Machine-learning estimates, not calculations

Pm-3m CuAu3 (110) grown on Pm-3m ScAl3 (100) by surrogate r²SCAN+rVV10 => work of separation 3.24 J/m²